Values estimated by a neural network for possibly hypothetical materials:

ML-r²SCAN+rVV10 on a learned potential's paths gives V_Sr migration in Sr2GaSnS5 (Cmc21) (path: the easiest) an activation barrier for hopping of 1.28 eV.

ML-HSE06 on a learned potential's paths predicts that Ta_i diffusion in BaTaSbO6 (P-31c) (ion charge: 2, path: the easiest) has an activation barrier for hopping of 1.84 eV.

ML-r²SCAN on a learned potential's paths gives V_Mg migration in MgSi2O5 (P-1) (ion charge: 2, path: the easiest) an activation barrier for hopping of 2.42 eV.

ML-r²SCAN on a learned potential's paths gives As migration by the interstitial mechanism in SbAs3Se6 (P-1) (charge: 1, path: the easiest) an activation barrier for hopping of 0.55 eV.

ML-r²SCAN on a learned potential's paths gives V_Cu migration in Cu3In (Cmcm) (path: the easiest) an activation barrier for hopping of 0.54 eV.

ML-HSE06 on a learned potential's paths gives v_O migration in KV2AgO6 (Cm) (ion charge: -2, path: the easiest) an activation barrier for hopping of 0.41 eV.

ML-r²SCAN+U on a learned potential's paths predicts that V_Ag migration in Ag2MgScF7 (Imm2) (ion charge: 1, path: the easiest) has an activation barrier for hopping of 0.16 eV.

ML-r²SCAN on a learned potential's paths gives Ge_i diffusion in IrGe (P-6m2) (path: the easiest) an activation barrier for hopping of 0.60 eV.

ML-r²SCAN on a learned potential's paths gives S_i diffusion in CaMgSnS4 (Pnma) (path: the easiest) an activation barrier for hopping of 0.67 eV.

ML-HSE06 on a learned potential's paths gives F migration by the interstitial mechanism in Sr3Y(CN2)2F5 (Cm) (charge: -1, path: the easiest) an activation barrier for hopping of 0.29 eV.

ML-r²SCAN on a learned potential's paths predicts that Cd_i diffusion in CdIn2SnO6 (R3) (ion charge: 2, path: the easiest) has an activation barrier for hopping of 1.03 eV.

ML-r²SCAN on a learned potential's paths predicts that V_Ga migration in Sr6RhGa (Amm2) (path: the easiest) has an activation barrier for hopping of 1.23 eV.

ML-r²SCAN on a learned potential's paths gives V_H migration in EuGaSiH (P3m1) (path: the easiest) an activation barrier for hopping of 0.88 eV.

ML-r²SCAN on a learned potential's paths gives V_Sr migration in Sr3AlGe3 (C2/m) (path: the easiest) an activation barrier for hopping of 0.85 eV.

ML-r²SCAN on a learned potential's paths gives B migration by the vacancy mechanism in GdCo2Ni2B (Cmm2) (path: the easiest) an activation barrier for hopping of 2.06 eV.

ML-r²SCAN on a learned potential's paths gives V_O migration in Ca2TiO4 (P4122) (ion charge: -2, path: the easiest) an activation barrier for hopping of 0.58 eV.

ML-r²SCAN+rVV10 on a learned potential's paths gives V_W migration in AlTaWO7 (P-1) (ion charge: 2, path: the easiest) an activation barrier for hopping of 2.97 eV.

ML-HSE06 on a learned potential's paths gives O migration by the vacancy mechanism in Mo2OCl8 (C2/m) (charge: -2, path: the easiest) an activation barrier for hopping of 1.15 eV.

ML-HSE06 on a learned potential's paths predicts that V_Sc migration in Sc6MoO12 (R-3) (ion charge: 3, path: the easiest) has an activation barrier for hopping of 2.11 eV.

ML-r²SCAN on a learned potential's paths predicts that Au migration by the interstitial mechanism in MgAu2 (I4/mmm) (path: the easiest) has an activation barrier for hopping of 0.05 eV.

ML-HSE06 on a learned potential's paths predicts that Al_i diffusion in ordered In0.25Al0.75P (P-43m) (ion charge: 3, path: the easiest) has an activation barrier for hopping of 1.69 eV.

ML-HSE06 on a learned potential's paths predicts that O migration by the vacancy mechanism in MgP2O6 (C2/m) (charge: -2, path: the easiest) has an activation barrier for hopping of 0.82 eV.

ML-r²SCAN on a learned potential's paths gives Sr migration by the vacancy mechanism in Sr5Ni2O12 (C2/m) (charge: 3, path: the easiest) an activation barrier for hopping of 1.28 eV.

ML-HSE06 on a learned potential's paths predicts that Ag_i diffusion in LiAgHgGeS4 (Pc) (ion charge: 2, path: the easiest) has an activation barrier for hopping of 0.24 eV.

ML-r²SCAN+rVV10 on a learned potential's paths gives V_Sr migration in strontium indate (C2/m) (ion charge: 2, path: the easiest) an activation barrier for hopping of 1.25 eV.

ML-r²SCAN on a learned potential's paths predicts that Ag migration by the interstitial mechanism in AgInS2 (R-3m) (charge: 1, path: the easiest) has an activation barrier for hopping of 0.08 eV.

ML-r²SCAN on a learned potential's paths predicts that Se_i diffusion in CuAl2Se4 (I-4) (path: the easiest) has an activation barrier for hopping of 0.45 eV.

ML-HSE06 on a learned potential's paths gives Mg_i diffusion in ordered Cd0.2Mg0.8Se (R3m) (ion charge: 2, path: the easiest) an activation barrier for hopping of 0.85 eV.

ML-HSE06 on a learned potential's paths predicts that V_Te migration in Li8As2Te (R-3m) (ion charge: 2, path: the easiest) has an activation barrier for hopping of 1.80 eV.

ML-r²SCAN on a learned potential's paths predicts that Sr migration by the vacancy mechanism in Sr6Cu3Pd2Ru4 (Cmm2) (path: the easiest) has an activation barrier for hopping of 0.57 eV.

ML-r²SCAN on a learned potential's paths predicts that Al migration by the interstitial mechanism in Al8SbP7 (F-43m) (charge: 3, path: the easiest) has an activation barrier for hopping of 1.28 eV.

ML-HSE06 on a learned potential's paths predicts that Na_i diffusion in trisodium phosphate (P213) (ion charge: 2, path: the easiest) has an activation barrier for hopping of 0.24 eV.